These calculated values have been blurred a little, so none is exact

When a complex of Mg substituting for Si and a vacant C site in 4H-SiC is calculated with approximate HSE06 (remark: at or just beyond a band edge in HSE06), the +2/+1 level relative to the VBM is -0.14 eV.